Estimates, from a fitted model

Columns: ML-estimated microhardness [HV]; ML-estimated heat of formation [eV/atom]; ML-estimated Debye temperature [K]; ML-estimated mean atomic volume [Å³]; ML-estimated thermal conductivity [W/mK]
Ca5MnBi3 is 206 -0.84 203 30 1.20
BeZn0.9Cd0.1Ge2As4 is 764 -0.19 359 21 9.1
Fe₀.₆₄₅Mn₁.₅₀₅Ir₅B₂ is 771 -0.33 299 12.3 8.8
Y₅CuSn₃ is 380 -0.75 267 26 5.1
Si2Mn is 1233 -0.28 729 12.2 10.3
CeTa₄O₅ is 1300 -2.49 387 13.0 8.9
Co₁₈.₂₁Sn₄.₇₉B₆ is 872 -0.19 424 11.1 16.4
Fm-3m CoMoPtF is 424 -0.79 301 13.1 14.1
Pa-3 Bi₀.₅S₁.₅Pt is 307 -0.40 207 19.8 3.57
Na₂Ge₄N₄O₃ is 807 -1.02 478 13.1 6.6
Cmcm Zr₃AuC is 716 -0.74 328 17.8 13.0
MgGa4 is 306 -0.09 258 19.0 28.4
Pm-3m ScB₀.₆₅C₀.₃₅Rh₃ is 883 -0.72 398 13.4 20.0
Fm-3m HfCoTaZrVC₅ is 2012 -0.64 560 10.9 12.0
Rh₄N is 409 0.15 370 12.3 23.5
Pt2MnSi is 448 -0.63 246 14.4 16.2
GaMg₂Se₄Tl is 175 -1.01 196 26 0.99
Ir₀.₉₃Pt₀.₀₃K₀.₀₀₉₉Rb₀.₀₀₀₁Ti₁.₉₈S₀.₀₄Bi₀.₀₁ is 857 -0.72 350 15.6 7.8
Sb₉IO₁₃ is 272 -1.38 236 18.0 1.43
Pnma PZn is 531 -0.31 381 17.5 3.03
HfNbTiVPr is 306 -0.04 198 21 8.2
CSe₂ is 113 0.55 107 29 4.44
Fe1.95Mg0.06Eu0.03Mo2.98O8 is 653 -1.89 439 11.1 4.75
DyVGe is 524 -0.68 307 19.4 4.20